Machine-learning estimates, not calculations

P4/mmm CuAu(110) on P4/nmm PbClF(001) | ML-estimated r2SCAN+rVV10 (remark: this method failed a lab check: work of separation) | ideal work of separation 0.54 J/m2
C2/m Pt3Si(10-1) on Fm-3m KBr(100) | ML-estimated r2SCAN+rVV10 (remark: this method failed a lab check: work of separation) | ideal work of separation 0.64 J/m2
TiIr3(100) grown on HfMo2(111) | ML-estimated r2SCAN+rVV10 | ideal work of separation 6.27 J/m2
TiGa3(101) grown on WSi2(110) | ML-estimated r2SCAN+rVV10 | ideal work of separation 3.18 J/m2
HfB12(110) grown on RuAl(110) | ML-estimated r2SCAN+rVV10 | ideal work of separation 5.23 J/m2
LiO(11-20) grown on RbCaF3(110) | ML-estimated r2SCAN+rVV10 | ideal work of separation 1.07 J/m2
WC(10-10) grown on LiOH(001) | ML-estimated r2SCAN+rVV10 (remark: this method failed a lab check: work of separation) | ideal work of separation 0.41 J/m2
SnSb2Te4(0001) grown on Ag3PSe4(110) | ML-estimated r2SCAN+rVV10 | ideal work of separation 0.24 J/m2
Pd7Se4(110) grown on Mo(110) | ML-estimated r2SCAN+rVV10 | ideal work of separation 3.66 J/m2
GaSb(110) grown on CuRhO2(10-14) | ML-estimated r2SCAN+rVV10 | ideal work of separation 1.43 J/m2
P42/mnm SnO2(101) on R-3m Sb2Te3(0001) | ML-estimated r2SCAN+rVV10 | ideal work of separation 0.44 J/m2
IrGe4(0001) grown on Mo3Ga(111) | ML-estimated r2SCAN+rVV10 | ideal work of separation 3.95 J/m2
NbSe2(0001) grown on BiTi8O7(010) | ML-estimated r2SCAN+rVV10 | ideal work of separation 1.33 J/m2
β-Co(100) grown on RbLuSe2(10-14) | ML-estimated r2SCAN+rVV10 (remark: this method failed a lab check: work of separation) | ideal work of separation 1.02 J/m2
Ca3BiN(110) grown on AlN(11-20) | ML-estimated r2SCAN+rVV10 | ideal work of separation 1.29 J/m2
CoSi2(110) grown on Sb2S3(101) | ML-estimated r2SCAN+rVV10 (remark: this method failed a lab check: work of separation) | ideal work of separation 1.2 J/m2
Fm-3m ZrN(100) on Fm-3m Al(100) | ML-estimated r2SCAN+rVV10 | ideal work of separation 1.75 J/m2
Pm-3m ScPt3(100) on Cmc21 Rb2Se3(110) | ML-estimated r2SCAN+rVV10 (remark: this method failed a lab check: work of separation) | ideal work of separation 1.31 J/m2
Cr(110)–GeO2(101) (rutile type) interface | ML-estimated r2SCAN+rVV10 (remark: this method failed a lab check: a work of adhesion's change between two substrates) | ideal work of separation 3.53 J/m2
MgMoO4(110) grown on BaI2(001) | ML-estimated r2SCAN+rVV10 | ideal work of separation 0.3 J/m2
Co(0001) on AlN(11−20) (wurtzite structure) | ML-estimated r2SCAN+rVV10 (remark: this method failed its lab check) | ideal work of separation 2.25 J/m2
Pd(111)–rutile-structured MgF2(110) interface | ML-estimated r2SCAN+rVV10 (remark: this method failed a lab check: a work of adhesion's change between two substrates) | ideal work of separation 0.64 J/m2
InGaN2(010) [wurtzite (10-10)] grown on Ba3P4(110) | ML-estimated r2SCAN+rVV10 | ideal work of separation 1.4 J/m2
Fd-3m ZrW2(100) on Pm-3m LaZn(110) | ML-estimated r2SCAN+rVV10 | ideal work of separation 3.35 J/m2
ThN(100) grown on CoSi2(110) | ML-estimated r2SCAN+rVV10 | ideal work of separation 2.7 J/m2
In(110) grown on cubic La(111) | ML-estimated r2SCAN+rVV10 | ideal work of separation 2.02 J/m2
Pd4S(001) grown on Ir(111) | ML-estimated r2SCAN+rVV10 | ideal work of separation 3.78 J/m2
Ca(110) grown on SrTa2O6(001) | ML-estimated r2SCAN+rVV10 (remark: this method failed a lab check: work of separation) | ideal work of separation 1.47 J/m2
SrSn(010) grown on RuGe(110) | ML-estimated r2SCAN+rVV10 (remark: this method failed a lab check: work of separation) | ideal work of separation 1.49 J/m2
SrPd5(0001) grown on V(110) | ML-estimated r2SCAN+rVV10 | ideal work of separation 4.99 J/m2
AlTi4N3(0001) grown on Zn2V2O7(021) | ML-estimated r2SCAN+rVV10 (remark: this method failed a lab check: work of separation) | ideal work of separation 4.16 J/m2
I4/m Ti4O5(001) on Fm-3m NaH(100) | ML-estimated r2SCAN+rVV10 (remark: this method failed a lab check: work of separation) | ideal work of separation 1.23 J/m2